compound  space group  case  method  result
CaFe2SnO6  #146  calculated at 300 K  ML-r2SCAN+U  lattice contribution to thermal conductivity in the isotopically pure limit 7.7 W/m·K
CaSi3Te4  R3m  -  ML-r2SCAN+rVV10  average LTC at 300 K excluding isotope scattering, from r2SCAN Boltzmann transport calculations 1.33 W/m·K
Rb2PdCl4 (rubidium tetrachloropalladate)  #123  calculated at 300 K  ML-r2SCAN+rVV10  lattice contribution to thermal conductivity in the isotopically pure limit 0.88 W/m·K
Na2InGaO4  P-1  at 300 K  ML-DFT-r2SCAN  lattice contribution to thermal conductivity in the isotopically pure limit 6.4 W/m·K
NaH  Fm-3m  at 300 K  ML-DFT-r2SCAN  lattice contribution to thermal conductivity in the isotopically pure limit 15.4 W/m·K
Tm2PdPtO7  P21/m  at 300 K  ML-r2SCAN+U  lattice contribution to thermal conductivity in the isotopically pure limit 10.8 W/m·K
Mg2OTe  #122  calculated at 300 K  ML-DFT-r2SCAN  lattice contribution to thermal conductivity in the isotopically pure limit 6.9 W/m·K
MgBe6Zn2O9  #36  temperature: 300  ML-DFT-r2SCAN  average LTC at 300 K excluding isotope scattering, from r2SCAN Boltzmann transport calculations 27.9 W/m·K
MnSnB2Sb2S8  #4  calculated at 300 K  ML-r2SCAN+rVV10  lattice contribution to thermal conductivity in the isotopically pure limit 1.02 W/m·K
CsMgAs  #187  calculated at 300 K  ML-r2SCAN+rVV10  lattice contribution to thermal conductivity in the isotopically pure limit 3.4 W/m·K
Si4Ru3PtO16  #9  calculated at 300 K  ML-DFT-r2SCAN  lattice contribution to thermal conductivity in the isotopically pure limit 18.4 W/m·K
NH4ZnBP2O8  #2  calculated at 300 K  ML-DFT-r2SCAN  lattice contribution to thermal conductivity in the isotopically pure limit 2.20 W/m·K